Output of a DFT surrogate for possibly hypothetical materials (not simulated directly)

At the ML-r2SCAN meta-GGA level, Al2NbTi (space group P4/mmm) shows a G of 70 GPa.
According to ML-r2SCAN meta-GGA, Cl9F3La3Nd (space group P2) has a hole effective mass mh* of 4.3 m_0.
According to ML-r2SCAN meta-GGA, N6Nb3Sc2V (space group P6_3/mcm) has a plasma energy of 1.53 eV.
At the ML-HSE06+SOC level, Hg0.6875Zn0.3125Te/Zn0.25Mg0.75Te on In0.1875Ga0.8125Sb(001) (remark: this method failed a lab check) shows a conduction band step from the first layer to the second layer of 1.43 eV.
At the ML-r2SCAN+rVV10 level, rhombohedral KLaO2(0001) on top of tetragonal ZnGeP2(110) (remark: this method failed a lab check) shows a work of separation (WoS) of 0.32 J/m2.
At the ML-r2SCAN meta-GGA level, YO(OH) (space group P-1) shows a hole effective mass mh* of 2.35 m_0.
According to an ML model of the study of adsorption in HSE06 (starting from r2SCAN's structures), the (112) surface of Ca2NiN2 (space group I4/mmm) has an energy of hydrogen adsorption with the Heyd–Scuseria–Ernzerhof (HSE06) functional of -1.17 eV.
According to ML-r2SCAN and r2SCAN+rVV10, AgCd2InS2Se2 (space group Cm) has a static dielectric constant κ of 10.7.
At the ML-HSE06+SOC level, the interface of AlxGa1−xAs (x = 0.6875) with AlP on a (001) In0.375Ga0.625As substrate (remark: this method failed a lab check) shows a valence band step from the second layer to the first layer of 0.43 eV.
According to ML-r2SCAN with HSE06's shift, amorphous Bi2O3-PbO-In2O3 (molar ratio 59.5:27.6:12.9) (remark: a learned potential made the glass; this method failed a lab check) has an estimated band gap energy by the Tauc method of 2.91 eV.
According to ML-r2SCAN meta-GGA, Li4PtCu22 (space group Pmc21) has a bulk modulus B0 of 131 GPa.
At the ML-r2SCAN meta-GGA level, Ru6TiW5 (space group P2/m) shows a formation enthalpy of -0.11 eV/atom.
According to ML-r2SCAN+rVV10, the (20-3) surface of CaV4S8 (space group Cm) has a valence band maximum below the vacuum level of 5.42 eV.
At the ML-r2SCAN meta-GGA level, the (12-30) surface of YGaO3 (space group P63/m) shows a valence band maximum below the vacuum level of 6.19 eV.
At the ML-r2SCAN+rVV10 level, the (101) face of ordered InSb0.5As0.5 (space group I-42d) (from the bulk band edges) shows a valence band maximum below the vacuum level of 4.76 eV.
According to ML-HSE06 hybrid DFT, Ba2ZnFe6Pt6 (space group Cm) has an estimated bandgap energy of 0.00 eV.
According to ML-GGA-PBEsol, the (101) face of CuIr2O5 (space group P2_1) has a surface energy of 1.44 J/m2.
At the ML-r2SCAN meta-GGA level, AlCo6Ti3Zn2 (space group I4/mmm) shows a bulk modulus B0 of 166 GPa.
At the ML-r2SCAN meta-GGA level, CrOSc3 (space group P6_3/m) shows a bulk modulus B0 of 84 GPa.
At the ML-r2SCAN and r2SCAN+rVV10 level, Sb3Sr3V (space group Pnma) shows a static dielectric constant κ of 16.8.
At the ML-r2SCAN meta-GGA level, F8In2Mg (space group C2/m) shows a static dielectric constant κ of 6.9.
At the ML-DD-r2SCANH with spin-orbit coupling level, BiLiTe2 (space group R-3m) shows an estimated bandgap energy of 1.05 eV.
At the ML-r2SCAN meta-GGA level, the (100) face of Si6Ta2V (space group C222) shows a workfunction of 4.17 eV.
At the ML-r2SCAN meta-GGA level, a Ta3Tc/a-Al2O3 stack (remark: a learned potential made the glass; this method failed a lab check) shows an effective gate work function φm,eff of 3.91 eV.
At the ML-GGA-PBEsol level, the (110) surface of CaZn (space group Pm-3m) shows a workfunction of 3.07 eV.
According to ML-r2SCAN meta-GGA, CaH3Ta (space group P1) has a G of 43.7 GPa.
At the ML-r2SCAN meta-GGA level, amorphous Sb70Sc30 (remark: a learned potential made the glass) shows a low-frequency dielectric constant of 24.8.
At the ML-r2SCAN+rVV10 level, amorphous In0.63Sn0.37O1.685 (remark: a learned potential made the glass) shows a Young's modulus (Y) of 115 GPa.
At the ML-r2SCAN meta-GGA level, the (111) face of Cs2O4RbV (space group P2_1/m) shows a valence band maximum below the vacuum level of 3.99 eV.
At the ML-r2SCAN meta-GGA level, B2NZr3 (space group P-3m1) shows an electron-phonon resistivity at 300 K of 30.3 μΩ cm.
According to ML-HSE06+SOC, the interface of AlAs with AlxGa1−xP (x = 0.1875) on a (001) GaP substrate (remark: this method failed a lab check) has a conduction band step from the first layer to the second layer of 0.41 eV.
At the ML-r2SCAN meta-GGA level, the (10-13) face of N3YZr2 (space group P-3m1) shows a surface energy of 1.78 J/m2.